Estimates for ideal, clean interfaces

ML-estimated r2SCAN+rVV10 gives CoSn2(101) with a Ni3Se2(10-11) overlayer a work of separation of 1.23 J/m².
ML-estimated r2SCAN+rVV10 gives Pm-3m LaPb3(110) on Fmmm Cs2P3(001) (remark: this method failed a lab check: work of separation) a work of separation of 0.3 J/m².
ML-estimated r2SCAN+rVV10 gives Ba2CaWO6(110) with a BiSe2(100) overlayer a work of separation of 0.79 J/m².
ML-estimated r2SCAN+rVV10 gives Hf2Ge(211) with a ZrNi3(10-10) overlayer a work of separation of 4.24 J/m².
ML-estimated r2SCAN+rVV10 gives P21/c Co2Al9(001) on P4/nmm TmOI(001) (remark: this method failed a lab check: work of separation) a work of separation of 0.46 J/m².
ML-estimated r2SCAN+rVV10 gives GdAlO3(001) with an YRh2(100) overlayer (remark: this method failed a lab check: work of separation) a work of separation of 1.98 J/m².
ML-estimated r2SCAN+rVV10 predicts that MgGeP2(001) with a WN(10-10) overlayer (remark: this method failed a lab check: work of separation) has a work of separation of 1.28 J/m².
ML-estimated r2SCAN+rVV10 gives CuCl(110) with an AcH2(110) overlayer (remark: this method failed a lab check: work of separation) a work of separation of 1.01 J/m².
ML-estimated r2SCAN+rVV10 predicts that Si2N2O(100) with a ScAl3N4(010) [wurtzite (11-20)] overlayer has a work of separation of 3.48 J/m².
ML-estimated r2SCAN+rVV10 gives I-42m Cu2CdSiTe4(001) on F-43m CuI(110) a work of separation of 0.22 J/m².
ML-estimated r2SCAN+rVV10 predicts that Pm-3m ScRh3(100) on I4/mmm PbF4(001) (remark: this method failed a lab check: work of separation) has a work of separation of 6.38 J/m².
ML-estimated r2SCAN+rVV10 gives LaOF(100) with a HfN(100) overlayer (remark: this method failed a lab check: work of separation) a work of separation of 1.22 J/m².
ML-estimated r2SCAN+rVV10 gives Al3Sc(111) on a HfC(110) substrate (remark: this method has passed no lab check, and failed one on pairs that react) a work of separation of 4 J/m².
ML-estimated r2SCAN+rVV10 predicts that Dy(10-10) with a Ni3Si(110) overlayer has a work of separation of 3.94 J/m².
ML-estimated r2SCAN+rVV10 gives ScAl3(111) with a monoclinic MoO2(010) overlayer a work of separation of 2.72 J/m².
ML-estimated r2SCAN+rVV10 predicts that Pt2Si(112) with a ZrSi2(021) overlayer has a work of separation of 2.86 J/m².